# Neural-network predictions for real and hypothetical materials (not simulated directly)

With ML-r²SCAN, we obtain for Ag3Mg2SbO6 in P3_112 a predicted band gap Eg of 1.38 eV.

Calculations on SmMg6Zn6P9 in Pc with ML-r²SCAN+rVV10 (remark: 4f levels left out) yield a predicted band gap Eg of 1.08 eV.

With ML-r²SCAN, we obtain for AgCuPO4 in I-4 a predicted band gap Eg of 0.72 eV.

With ML-r²SCAN, we obtain for CaBi3Sn3Sb5O24 in P3 a predicted band gap Eg of 2.72 eV.